Neural-network predictions for known or invented materials (not calculations):

ML-r2SCAN run on yttrium nickel indium silicide (Y2Ni4InSi3) [P-4m2] finished: plasma frequency = 4.7 eV
ML-r2SCAN run on LaMg2Al [P4/mmm] finished: plasma frequency = 4.1 eV
ML-r2SCAN run on La-Y-Ti-Nb compound LaYTi4Nb2 [Pmm2] finished: plasma frequency = 2.6 eV
ML-r2SCAN run on Ca3YBiSb3Au16 [P2] finished: plasma frequency = 3.3 eV
ML-r²SCAN+U run on nickel iron iridium oxide (NiFeIrO6) [P-31c] finished: plasma frequency = 1.4 eV
ML-r²SCAN, from the Fermi surface run on W-Ga compound W2Ga [I4/mcm] finished: average Drude plasma frequency = 4.9 eV
ML-r2SCAN run on Mg7Pt2Au2 [Imm2] finished: plasma frequency = 5.5 eV
ML-r2SCAN run on V-Pt-Ga compound V2Pt9Ga [P4/mmm] finished: plasma frequency = 3.3 eV
ML-r2SCAN run on molybdenum nickel germanide (Mo3NiGe4) [R3] finished: plasma frequency = 2.2 eV
ML-r2SCAN run on Pt2Al [Pmma] finished: plasma frequency = 3.8 eV
ML-r2SCAN run on La-Ca-Ni compound La3CaNi3 [P6_3/mmc] finished: plasma frequency = 2.3 eV
ML-r2SCAN run on Ti2AuO [Cmcm] finished: plasma frequency = 3.0 eV
ML-r2SCAN run on MnTa3S8 [P63mc] finished: plasma frequency = 1.8 eV
ML-r2SCAN run on Fe-Cr compound Fe5Cr2 [I4/mmm] finished: plasma frequency = 3.6 eV
ML-r2SCAN run on La2YRh6 [P6/mmm] finished: plasma frequency = 3.1 eV
ML-r2SCAN run on lanthanum cerium tin phosphide (LaCeSnP) [R-3m] finished: r2SCAN plasma frequency = 1.8 eV
ML-r2SCAN run on Y6PdS2Se3 [C2/m] finished: plasma frequency = 2.5 eV
ML-r2SCAN run on yttrium hafnium zirconium nitride (YHf5Zr10N7) [P1] finished: r2SCAN plasma frequency = 2.5 eV
ML-r2SCAN run on Gd-Co-In compound GdCo2In [Pmma] finished: plasma frequency = 2.8 eV
ML-r2SCAN run on rhodium gold germanide (Rh4Au3Ge) [P4/mmm] finished: plasma frequency = 4.8 eV
ML-r2SCAN run on Y6AlSi2 [P2/m] finished: r2SCAN plasma frequency = 1.5 eV
ML-r2SCAN run on Sc-Ta-Li compound ScTaLi2 [P4/mmm] finished: plasma frequency = 4.1 eV
ML-r2SCAN run on Ni6PtCu2 [C2/m] finished: plasma frequency = 5.1 eV
ML-r²SCAN, from the Fermi surface run on Ca-Pt-Al compound Ca2Pt3Al9 [C2/c] finished: average Drude plasma frequency = 2.9 eV